Estimates, from a fitted model

For each compound: ML-estimated atomic volume [Å³]; ML-estimated enthalpy of formation [eV/at.]
Cu2Nb6Te2O21: 12.81, -2.24
FLu<sub>3</sub>O<sub>12</sub>Te<sub>4</sub> (P6<sub>3</sub>): 15.23, -2.32
Ga<sub>5</sub>Rh<sub>3</sub>: 14.70, -0.61
CO<sub>2</sub>N<sub>1.7</sub>Fe<sub>0.3</sub>Cl: 16.85, -0.50
Zr<sub>0.06</sub>Ti<sub>0.94</sub>BrN: 18.73, -1.56
CuH<sub>7</sub>Na<sub>8</sub>O<sub>2</sub>S: 14.88, -0.76
Au<sub>1.95</sub>F<sub>8</sub>HgSb<sub>0.05</sub>: 15.47, -1.20
Pd3Pb2S2: 20.2, -0.43
CaY<sub>0.01</sub>In<sub>1.99</sub>O<sub>4</sub>: 12.43, -2.36
CsAg<sub>2</sub>H<sub>2</sub>PdC<sub>3</sub>N<sub>3</sub>: 18.76, 0.08
BiGe<sub>2</sub>H<sub>3</sub>O<sub>10</sub>: 12.60, -1.15
B<sub>8</sub>Eu<sub>2</sub>NiO<sub>16</sub>: 9.50, -2.80
Ca<sub>6</sub>Ge<sub>9</sub>Ni<sub>3</sub>O<sub>17</sub>V<sub>10</sub>: 13.03, -1.96
CdCl<sub>8</sub>Ga<sub>2</sub>: 28.1, -1.38
As<sub>2</sub>H<sub>2</sub>MnS<sub>8</sub>Sn: 21.4, -0.35
Sr2Mg2CuGe2F18: 13.12, -3.26
LiGaAs2: 19.71, -0.46
AlFO<sub>3</sub>Te: 12.57, -2.40
Ce5Ga4Cl4: 25.4, -1.56
Ba2As3Pb3BrO12 (P63/m): 16.92, -1.89
C3H10PO5Br: 10.11, -0.82
Na<sub>2</sub>O<sub>12</sub>S<sub>3</sub>Zn<sub>2</sub>: 11.83, -1.81
Ag<sub>2</sub>SbSe<sub>3</sub>Tl (P-1): 25.6, -0.25
CaCuMg<sub>8</sub>Pt<sub>3</sub>: 19.44, -0.53